Surrogate-model predictions

According to ML-HSE, interstitial Fe next to interstitial Fe in monoclinic HfO2 [P21/c] has a binding energy E$_{b}$ (Fe$_\text{i}^{+}$ + Fe$_\text{i}^{2+}$ → (Fe$_\text{i}$-Fe$_\text{i}$)$^{3+}$, positive if bound) of -0.08 eV.
At the surrogate HSE level, a Mg–H defect pair (Mg$_\text{Si}$–H$_\text{Si}$) in 3C-SiC [F-43m] shows a binding energy E$_{b}$ (H$_\text{Si}^{-}$ + Mg$_\text{Si}^{0}$ → (H$_\text{Si}$-Mg$_\text{Si}$)$^{-}$, positive if bound) of 1.13 eV.